Task: estimate the ML-r2SCAN+U result for NiFeSiO₄ in No. 62.
Answer: hole mass 21.4 m_e